- Y10In3As3 (P-62m): ML-DFT-PBEsol K_0 69 GPa